According to ML-r2SCAN, Sr4Pd2Cu (Cm) has a volume-specific absorption cross-section σ_abs/V of a small sphere in H₂O (700–1350 nm) of 8.11 μm²/μm³.
At the ML-r2SCAN level, Na3CuSiSn4Rh2 (P-1) shows a volume-specific absorption cross-section σ_abs/V of a small sphere in H₂O (700–1350 nm) of 6.82 μm²/μm³.